At the ML-r²SCAN level, a neutral C vacancy in TaInC2 in Pna21 (C-rich) shows a formation energy of 0.85 eV. At the ML-r2SCAN+U level, a neutral vanadium-site vacancy (v<sub>V</sub>) in cubic V<sub>2</sub>Lu<sub>2</sub>O<sub>7</sub> in Fd-3m (V-rich) shows a formation energy of 6.49 eV. According to ML-r²SCAN, orthorhombic GaThSi in Imma has a plasma frequency of 3.21 eV. At the ML-r2SCAN with HSE06's shift level, amorphous Si<sub>0.54</sub>Al<sub>0.3</sub>Ca<sub>0.16</sub>O<sub>1.69</sub> (remark: a learned potential made the glass; this method failed a lab check) shows an estimated Tauc gap of 6.64 eV.